Neural-network predictions for possibly hypothetical materials (not simulated directly)

formula, theory, remark, formation energy per atom [eV per atom]
amorphous Zr46B26Si15P13, ML-DFT (r2SCAN), a learned potential made the glass, -0.7
non-crystalline Si35Se58S7 (at.%), ML-r²SCAN+rVV10, a learned potential made the glass, -0.4
non-crystalline (P2O5)0.556(CaO)0.387(B2O3)0.056, ML-r²SCAN+rVV10, a learned potential made the glass, -2.6
non-crystalline In7Si7Te86 (at.%), ML-r²SCAN+rVV10, a learned potential made the glass, 0.0
amorphous Si87Al13 oxynitride with 60% N, ML-r²SCAN+rVV10, a learned potential made the glass, -1.8
non-crystalline (In2O3)0.408(ZnO)0.366(HfO2)0.225, ML-r²SCAN+rVV10, a learned potential made the glass, -2.1
amorphous Te55Mo45 oxide, ML-r²SCAN+rVV10, a learned potential made the glass, -1.7
a-Zr79Nb13P8 (at.%), ML-DFT (r2SCAN), a learned potential made the glass, -0.1